Neither calculated nor measured, every value below is a machine-learned model's estimate of what the named method would find. Some random noise has been added.

Result for antimony on the Ge sublattice where PtGa$_{2}$ (fluorite type) meets Ge(111) (remark: an idealized interface), ML-estimated r2SCAN meta-GGA level, solute segregation energy (energy with the dopant at its preferred interface site less that with it in the semiconductor): -1.2 eV.
Density functional theory with ML-estimated r2SCAN meta-GGA puts the solute segregation energy (energy with the dopant at its preferred interface site less that with it in the semiconductor) for the Cr_i defect sitting between the CaAl$_{2}$ film and the Si(100) surface (remark: an idealized interface) at about -1.99 eV.
The predicted segregation energy for substitutional carbon at the Si(111) face beneath a layer of Lu (hcp) (remark: an idealized interface), using ML-estimated r2SCAN meta-GGA, is 0.3 eV.
Modelling magnesium at a site normally held by Ge in the interfacial region of Rh$_{2}$Sn/Ge(100) (remark: an idealized interface) with ML-estimated r2SCAN meta-GGA, one finds that the segregation energy (energy change on moving the dopant from inside the semiconductor to its most stable interface site) is -2.4 eV.
The segregation energy (final minus initial energy as the dopant leaves the semiconductor interior for the best interface site) that ML-estimated r2SCAN meta-GGA assigns to substitutional germanium where alpha-FeSi$_{2}$ meets Si(100) (remark: an idealized interface) is 0.0 eV.
Estimated bulk-to-interface segregation energy for the Ga_Si substitutional defect at the buried interface of Ca-covered SiGe(100) (remark: an idealized interface) (ML-estimated r2SCAN meta-GGA): -1.0 eV.
The entry for the a-Mg$_{0.8}$Al$_{0.2}$O$_{1.1}$/Si(100) heterointerface hosting sulfur at an interstitial site (remark: an idealized interface; a learned potential made the glass) records the ML-estimated r2SCAN meta-GGA bulk-to-interface segregation energy as -2.7 eV.
For the LaSi$_{2}$/SiGe(100) interface with boron at a site normally held by Si (remark: an idealized interface), we find the ML-estimated r2SCAN meta-GGA segregation energy to be about -0.24 eV.
Within ML-estimated r2SCAN meta-GGA, the dopant segregation energy for the Mg_Si substitutional defect placed at the ScRh$_{3}$-on-Si(100) interface (remark: an idealized interface) comes to -3.9 eV.
As for one tungsten atom in an interstitial position at the junction of YGa$_{6}$ and Si(100) (remark: an idealized interface), the interfacial segregation energy with ML-estimated r2SCAN meta-GGA comes out at about -1.6 eV.
Estimated best-site segregation energy (interface minus semiconductor interior) for the S_Si substitutional defect at the interface that SiGe(100) forms with ZrVSi (relaxed from COD 9008332) (remark: an idealized interface) (ML-estimated r2SCAN meta-GGA): -3.4 eV.
The dopant segregation energy (best interface site relative to the semiconductor interior, negative if the interface is preferred) that ML-estimated r2SCAN meta-GGA assigns to the N_Si substitutional defect at the interface of Si(100) with an overlayer of a-Si$_{0.9}$Ge$_{0.1}$O$_{2}$ (remark: an idealized interface; a learned potential made the glass) is -1.9 eV.
Going by ML-estimated r2SCAN meta-GGA, the best-site segregation energy for an extra tungsten atom between lattice sites at the interface that Si(111) forms with Ti$_{3}$Ga (remark: an idealized interface) should be about -1.98 eV.
For an interface between NbGe$_{2}$ and Si(110) containing the Li_i defect (remark: an idealized interface), the segregation energy (energy change on moving the dopant from inside the semiconductor to its most stable interface site) at the ML-estimated r2SCAN meta-GGA level of theory is -0.57 eV.
The ML-estimated r2SCAN meta-GGA prediction for the interfacial dopant segregation energy of the Mg_Si substitutional defect at the boundary between Si(100) and a film of Ni$_{2}$In$_{3}$ (remark: an idealized interface) is -2.87 eV.
The ML-estimated r2SCAN meta-GGA data give the interface segregation energy for a single magnesium atom replacing Si where Na meets Si(110) (remark: an idealized interface) as -2.2 eV.
The ML-estimated r2SCAN meta-GGA number for the segregation energy per dopant atom of the Te_Si substitutional defect located at the Si(100)/ScPd$_{3}$ boundary (remark: an idealized interface) is -1.9 eV.
